Approximate values from a learned model (not calculations)

orthorhombic perovskite SrHfO3 (Pnma, no. 62), V_{Sr} migration, ion charge: 2, path: the easiest by ML-HSE06 on a learned potential's paths -> migration energy ΔE_m 3.40 eV
(110)-oriented Gd10Ga6SO25 surface (Cm, no. 8) by ML-r²SCAN -> O adsorption energy (r2SCAN) 0.79 eV
Tb2ErTm3 (C2/c) by ML-r²SCAN (remark: 4f levels left out) -> estimated band gap 0.00 eV
Ti2SiN4 (Pbam) by ML-r²SCAN -> room-temperature resistivity 63 uOhm cm
ScHf5N6 (C2/m, no. 12) by ML-r²SCAN -> Drude plasma energy ħΩ_p 7.37 eV
amorphous Al0.54Ga0.46O1.245N0.17 by ML-r²SCAN (remark: a learned potential made the glass) -> DC dielectric constant 10.1
(102)-oriented Ti3CoAg6Te3S9 surface (Amm2, no. 38) by an ML model of the study of adsorption in HSE06 (starting from r2SCAN's structures) -> HSE06 adsorption energy of H2O -0.66 eV
LaMgP2Se6 (R3, no. 146) by ML-r2SCAN and r2SCAN+rVV10 -> static dielectric constant ε_0 10.3
stack of two VTe3 monolayers by ML-r2SCAN+rVV10 (remark: this method failed a lab check) -> ideal work of separation 0.378 J m⁻²
P-3m1 TiS2(0001) on P63/mmc MoS2(0001) by ML-r2SCAN+rVV10 with HSE06 band edges -> VBO (TiS2 − MoS2) -0.10 eV
GeS2 (I4_1/acd, no. 142), aluminum replacing germanium by ML-HSE06 (remark: further charges may be stable) -> (0/-) charge transition level above the VBM 0.67 eV
alumotantite (AlTaO4), silicon replacing aluminum by an ML model of the study of a defect (r2SCAN, against HSE06's band edges) (remark: further charges may be stable) -> mid-gap defect formation energy in the most favourable chemical-potential limit -0.77 eV
a-HfO2/crystalline WSrC2 interface by ML-r²SCAN (remark: a learned potential made the glass; this method failed a lab check) -> Φ_m,eff 3.64 eV
Pb2ScPaS6 (R3, no. 146) by ML-HSE06 -> estimated band gap 2.51 eV
film of SrNb4O6(001) on ZnRh2O4(100) by ML-r2SCAN+rVV10 with HSE06 band edges (remark: this method failed a lab check) -> Schottky barrier to the conduction band 1.56 eV
Ca3Sc10Ni3Pt16 (Pm-3n) by ML-r²SCAN -> room-temperature resistivity 22.1 uOhm cm